Machine-learning estimates, not calculations

surrogate r2SCAN+rVV10 gives Fm-3m ZrO2(110) on Ama2 Sr2SnS4(100) an interfacial work of separation of 0.84 J m-2.

surrogate r2SCAN+rVV10 gives P63/mmc Ru(10-10) on Pnma CsPbBr3(010) (remark: this method failed a lab check: work of separation) an interfacial work of separation of 1.38 J m-2.

surrogate r2SCAN+rVV10 predicts that P-6m2 ZrTe(10-11) on Pnma PtGe(001) has an interfacial work of separation of 2.26 J m-2.

surrogate r2SCAN+rVV10 predicts that I4/m Ga2Te5(121) on P4/nmm BaZrN2(001) has an interfacial work of separation of 0.7 J m-2.

surrogate r2SCAN+rVV10 gives a film of Ni3Si (100) on Sr4As2O (001) (remark: this method failed a lab check: work of separation) an interfacial work of separation of 1.82 J m-2.

surrogate r2SCAN+rVV10 predicts that Au (111) bonded to W5Si3 (101) (remark: this method has passed no lab check, and failed one on pairs that react) has an interfacial work of separation of 2.79 J m-2.

surrogate r2SCAN+rVV10 gives P42/mnm TaO2(100) on Pm-3m BaMoO3(100) an interfacial work of separation of 1.5 J m-2.

surrogate r2SCAN+rVV10 gives a film of LaSn3 (111) on Pm (0001) an interfacial work of separation of 2.14 J m-2.